Neural-network predictions for real and hypothetical materials (not first-principles results).

Crystal; Symmetry; Functional; Static dielectric constant
orthorhombic Ac3InS6; Cmc21; ML-r2SCAN and HSE06; 12.0
monoclinic PuZr2Te6O18; P21/c; ML-r2SCAN meta-GGA; 18.9
LaF3; P63/mmc; ML-r2SCAN meta-GGA; 15.0
orthorhombic ZnIn3SnP5; C222; ML-r2SCAN meta-GGA; 12.9
trigonal Mn15Sn4O24; P-3m1; ML-r2SCAN+U and HSE06; 12.6
CuCa2V2O8; P21/c; ML-r2SCAN and HSE06; 10.6
tetragonal K3BeF5; I4/mcm; ML-r2SCAN meta-GGA; 6.24
monoclinic Mg5Mo6As4O33; C2/m; ML-HSE06 hybrid DFT; 9.6
RbKLi2Te2; P4mm; ML-r2SCAN meta-GGA; 7.9
triclinic Cs5Tl3Ni8Cr12O48; P1; ML-r2SCAN+U and HSE06; 8.9
monoclinic CsAuSnS3; C2/m; ML-r2SCAN and r2SCAN+rVV10; 7.7
triclinic CaTl2Bi2O7; P1; ML-r2SCAN and PBEsol; 27.2
Gd3ZnGaS7; P63; ML-r2SCAN and HSE06; 15.5
LiBC4O8; Pnma; ML-r2SCAN+U and HSE06; 4.10
Ba4Sr3CaZr8O24; P1; ML-r2SCAN and HSE06; 47.3
triclinic MgBi6Cl2F22; P-1; ML-r2SCAN and r2SCAN+rVV10; 21.0
tetragonal Ba3Eu3H3S4O9; P-4; ML-r2SCAN meta-GGA; 14.5
kanonaite (MnAlSiO5); -; ML-r2SCAN0; 6.8
monoclinic AsS; P21/c; ML-r2SCAN and r2SCAN+rVV10; 7.4
tetragonal Sr2GeO4; I4/mmm; ML-r2SCANh; 15.2
CsSrLaF6; I4mm; ML-PBE0; 9.0
Ba2LuRuO6; Fm-3m; ML-r2SCAN and HSE06; 24.7
monoclinic AsP6; P2; ML-r2SCAN meta-GGA; 9.4
monoclinic PdSiS3; C2/m; ML-r2SCAN and r2SCAN+rVV10; 7.7
Rb2AgGaF6; R-3m; ML-r2SCAN meta-GGA; 8.1
monoclinic SrAl2Se4; P21/c; ML-r2SCAN meta-GGA; 11.0
orthorhombic HfO(C2O4); Pnna; ML-HSE06 hybrid DFT; 8.3
trigonal YRhTeS6; P-31c; ML-r2SCAN meta-GGA; 18.6
monoclinic Fe3MoRh2F17; C2/c; ML-r2SCAN+U and HSE06; 6.6
Na3FeCrV3O12; Ia-3; ML-r2SCAN meta-GGA; 12.6
tetragonal ordered AgGa0.5Al0.5Te2; I-4; ML-r2SCAN and r2SCAN+rVV10; 10.7
orthorhombic KCdSbTe3; Pnna; ML-r2SCAN and r2SCAN+rVV10; 22.5